Estimated by a model fitted to DFT

- AgAlSe2(101) [I-42d] covered by GaGeTe(0001) [R-3m]: ML-estimated r²SCAN+rVV10 interface separation energy 0.2 J m⁻²
- YB12(111) [Fm-3m] covered by SrSn(010) [Cmcm]: ML-estimated r²SCAN+rVV10 interface separation energy 2 J m⁻²
- MgF2(110) [P4_2/mnm] covered by Si3N4(11-20) [P6_3/m]: ML-estimated r²SCAN+rVV10 interface separation energy 1.6 J m⁻²
- HfMo2(100) [Fd-3m] covered by Nb5N6(10-10) [P6_3/mcm]: ML-estimated r²SCAN+rVV10 interface separation energy 4.8 J m⁻²